Surrogate-model predictions

{"compound": "TaSi2(10-11) (P6422) on CuAu(110) (P4/mmm)", "method": "surrogate r²SCAN+rVV10", "work of separation [J/m²]": 3}
{"compound": "ZnO(0001)B (P63mc) on InVO4(010) (Cmcm)", "method": "surrogate r²SCAN+rVV10", "work of separation [J/m²]": 1.9}
{"compound": "P6/mmm ThNi2(0001) on Cmcm NaAlF4(010)", "method": "surrogate r²SCAN+rVV10", "remark": "this method failed a lab check: work of separation", "work of separation [J/m²]": 0.4}
{"compound": "Ta3S2(010) (Aem2) on BaTe2(101) (I4/mcm)", "method": "surrogate r²SCAN+rVV10", "remark": "this method failed a lab check: work of separation", "work of separation [J/m²]": 0.4}
{"compound": "I4/mmm K2MgH4(001) on Fm-3m PbSe(100)", "method": "surrogate r²SCAN+rVV10", "work of separation [J/m²]": 0.3}
{"compound": "Ru7B3(10-10) (P63mc) on HfB12(111) (Fm-3m)", "method": "surrogate r²SCAN+rVV10", "work of separation [J/m²]": 5.4}
{"compound": "LuMg(111) (Pm-3m) on Li3As(10-10) (P63/mmc)", "method": "surrogate r²SCAN+rVV10", "remark": "this method failed a lab check: work of separation", "work of separation [J/m²]": 1.4}
{"compound": "Co2MnSi(110) (Fm-3m) on HfGe2(010) (Cmcm)", "method": "surrogate r²SCAN+rVV10", "work of separation [J/m²]": 3.3}
{"compound": "CdSe(10-10) (P63mc) on BaMg2Sb2(0001) (P-3m1)", "method": "surrogate r²SCAN+rVV10", "work of separation [J/m²]": 0.7}
{"compound": "Sr3SnO(100) (Pm-3m) on Sb2Te2Se(0001) (R-3m)", "method": "surrogate r²SCAN+rVV10", "remark": "this method failed a lab check: work of separation", "work of separation [J/m²]": 1.1}
{"compound": "C2/m Pt3Si(11-1) on Pnma TlAgTe(001)", "method": "surrogate r²SCAN+rVV10", "remark": "this method failed a lab check: work of separation", "work of separation [J/m²]": 1.7}
{"compound": "CuAl2(211) (I4/mcm) on CoAl(110) (Pm-3m)", "method": "surrogate r²SCAN+rVV10", "work of separation [J/m²]": 3.5}
{"compound": "P6/mmm CoSn(10-10) on P3121 Se(10-10)", "method": "surrogate r²SCAN+rVV10", "remark": "this method failed a lab check: work of separation", "work of separation [J/m²]": 1.8}
{"compound": "Im-3m Ta(111) on F-43m GaAs(111)B", "method": "surrogate r²SCAN+rVV10", "remark": "this method failed a lab check: work of separation", "work of separation [J/m²]": 3.6}
{"compound": "LaMg(100) (Pm-3m) on Ga2AsP(001) (P-4m2) [zincblende (100)]", "method": "surrogate r²SCAN+rVV10", "remark": "this method failed a lab check: work of separation", "work of separation [J/m²]": 2.5}
{"compound": "C2/m Ga4GeO8(001) on R-3m LaCuO2(11-20)", "method": "surrogate r²SCAN+rVV10", "work of separation [J/m²]": 1.5}
{"compound": "TiN(100) (Fm-3m) on TbHg(100) (Pm-3m)", "method": "surrogate r²SCAN+rVV10", "work of separation [J/m²]": 2.2}
{"compound": "TiB(001) (Pnma) on CuAu3(110) (Pm-3m)", "method": "surrogate r²SCAN+rVV10", "work of separation [J/m²]": 3.6}
{"compound": "Fm-3m Pd(110) on Pnma SrSnO3(001)", "method": "surrogate r²SCAN+rVV10", "remark": "this method failed a lab check: work of separation", "work of separation [J/m²]": 1.8}
{"compound": "WS2(0001) (P63/mmc) on Sb2TeSe2(0001) (R3m)", "method": "surrogate r²SCAN+rVV10", "work of separation [J/m²]": 0.3}
{"compound": "Ni(001)/Ta-ended Ta2B(001) (CuAl2 type)", "method": "surrogate r²SCAN+rVV10", "remark": "this method has passed no lab check, and failed one on pairs that react", "work of separation [J/m²]": 5.4}
{"compound": "ZrGe2(001) (Cmcm) on LuS(100) (Fm-3m)", "method": "surrogate r²SCAN+rVV10", "work of separation [J/m²]": 1.8}
{"compound": "CsPbBr3(110) (Pm-3m) on Na2HgO2(001) (I4/mmm)", "method": "surrogate r²SCAN+rVV10", "work of separation [J/m²]": 0.2}
{"compound": "MnBi(10-10) (P63/mmc) on Y2C3(110) (I-43d)", "method": "surrogate r²SCAN+rVV10", "work of separation [J/m²]": 1.7}
{"compound": "BaPd(010) (Cmcm) on Mg2Sn(110) (Fm-3m)", "method": "surrogate r²SCAN+rVV10", "remark": "this method failed a lab check: work of separation", "work of separation [J/m²]": 0.9}
{"compound": "Al(111) on Ga2O3(100) (β-gallia structure)", "method": "surrogate r²SCAN+rVV10", "remark": "this method failed a lab check: a work of adhesion's change between two substrates", "work of separation [J/m²]": 0.8}
{"compound": "Zr3Al3C5(0001) (P63/mmc) on Be(0001) (P63/mmc)", "method": "surrogate r²SCAN+rVV10", "work of separation [J/m²]": 2.5}
{"compound": "TiAl(101) on BiOCl(001) (matlockite structure)", "method": "surrogate r²SCAN+rVV10", "remark": "this method failed a lab check: a work of adhesion's change between two substrates", "work of separation [J/m²]": 0.6}
{"compound": "ScAl3(100) (Pm-3m) on TiGe2(111) (Fddd)", "method": "surrogate r²SCAN+rVV10", "work of separation [J/m²]": 2.1}
{"compound": "BaNb2O6(010) (C2221) on Ca2Ta2O7(110) (Fd-3m)", "method": "surrogate r²SCAN+rVV10", "work of separation [J/m²]": 1.1}
{"compound": "MoSi2(110) (I4/mmm) on ZrAl3(101) (I4/mmm)", "method": "surrogate r²SCAN+rVV10", "work of separation [J/m²]": 3}
{"compound": "P-62m Pt2Ge(10-11) on I4/mcm Hf2Si(001)", "method": "surrogate r²SCAN+rVV10", "work of separation [J/m²]": 5}